Machine-learning estimates, not calculations

Q: What does ML-estimated r²SCAN+rVV10 give for the CrB-type NiB(010)/cubic RhSi(100) interface?
A: The ideal work of separation is 2.79 J m⁻².

Task: estimate the ML-estimated r²SCAN+rVV10 result for the tetragonal Nb₄O₅(201)/hexagonal NiSb(0001) interface.
Answer: ideal work of separation 2.35 J m⁻²

Task: estimate the ML-estimated r²SCAN+rVV10 result for the orthorhombic FeAl₆(111)/cubic SrSe(100) interface (remark: this method failed a lab check: work of separation).
Answer: ideal work of separation 0.56 J m⁻²

Task: estimate the ML-estimated r²SCAN+rVV10 result for the fcc Pt(100)/bcc K(110) interface.
Answer: ideal work of separation 1.75 J m⁻²

Q: What does ML-estimated r²SCAN+rVV10 give for the cubic ScAs(100)/orthorhombic Bi₂SiO₅(100) interface (remark: this method failed a lab check: work of separation)?
A: The ideal work of separation is 1.73 J m⁻².

Task: estimate the ML-estimated r²SCAN+rVV10 result for Cmcm YSi(111) on Fm-3m Ca(111).
Answer: ideal work of separation 1.47 J m⁻²

Q: What does ML-estimated r²SCAN+rVV10 give for the rhombohedral Bi₂Se₃(0001)/trigonal Hf₂N₂S(011̄1) interface?
A: The ideal work of separation is 0.27 J m⁻².

Task: estimate the ML-estimated r²SCAN+rVV10 result for the cubic CoGa(111)/orthorhombic LaYO₃(100) interface (remark: this method failed a lab check: work of separation).
Answer: ideal work of separation 1.87 J m⁻²